Throughout this document, values are a machine-learned model's estimates of what the named functional would produce, not calculations or measurements. Some random noise has been added.

Within ML-estimated HSE06, the pair binding energy (energy of the isolated neutral defects minus that of the neutral pair) for InP containing one Te atom in place of a host P atom and the F_P substitutional defect as nearest neighbours comes to about 0.8 eV.
ML-estimated HSE06 binding energy (separated minus paired, all defects neutral) for the nearest-neighbour configuration of one Zn atom in place of a host Ti atom and H at a site normally held by O in rutile TiO2: 1.60 eV.
Within ML-estimated HSE06, the neutral binding energy (referenced to the two isolated neutral defects, positive if pairing is favoured) for a complex of one H atom in place of a host Te atom and a single Hf atom replacing Cd at nearest-neighbour separation in zinc-blende CdTe comes to 0.2 eV.
For the binding energy (cost of moving the two defects far apart, all species neutral) of the nearest-neighbour pair of substitutional vanadium on the Zn site and the Cu interstitial in ZnO, ML-estimated HSE06 yields about 0.4 eV.
The ML-estimated HSE06 result for the neutral-pair binding energy of the nearest-neighbour configuration of the Ru_i defect and the N_i defect in Sc2O3 is 4.6 eV.
We report the ML-estimated HSE06 pairing energy (isolated neutral defects minus neutral pair, positive if bound) for the first-neighbour pair formed by Co at a site normally held by Ga and Ta occupying one Ga site in Ga2O3 as about 0.63 eV.
Going by ML-estimated HSE06, the defect-defect binding energy for a vacancy left by a missing B atom paired with the Cu interstitial at nearest-neighbour distance in BAs (remark: all defects neutral) should be 4.1 eV.
Modelling the 1NN complex of interstitial Al with substitutional Te on the Se site in ZnSe (F-43m) with ML-estimated HSE06, one finds that the pair binding strength (energy by which the neutral pair lies below its separate neutral constituents) is 0.64 eV.
With ML-estimated HSE06, the binding energy (neutral pair relative to its separate neutral parts, positive if bound) for a single Si vacancy immediately neighbouring Pt at an interstitial site in zircon, ZrSiO4 is 10.4 eV.
The pair binding energy (energy of the isolated neutral defects minus that of the neutral pair) that ML-estimated HSE06 assigns to the nearest-neighbour pair of the Mn_i defect and the Ni_i defect in La2O3 is 1.41 eV.
With exchange and correlation described by ML-estimated HSE06, the binding energy (drop in energy from two distant neutral defects to one neutral pair) for a defect pair in bulk hexagonal BN with a vacant B site next to interstitial Ni is 7.7 eV.
Result for ZnTe (F-43m) containing a vacant Zn site and In at a site normally held by Zn as nearest neighbours, ML-estimated HSE06 level, pair binding energy (neutral charge states, negative if unbound): 1.8 eV.
Here the neutral-state binding energy for a single Cd atom replacing B next to an extra Cr atom between lattice sites in bulk hexagonal BN is given by ML-estimated HSE06 as 5.26 eV.
For the binding energy of an extra C atom between lattice sites paired with Nb on the Si sublattice at nearest-neighbour distance in hafnon, HfSiO4 (remark: all defects neutral), ML-estimated HSE06 yields 4.5 eV.
For a complex of an extra W atom on the monolayer and substitutional Na on the Mo site at nearest-neighbour separation in monolayer MoS2, the pairing energy (isolated neutral defects minus neutral pair, positive if bound) at the ML-estimated HSE06 level of theory is 6.8 eV.
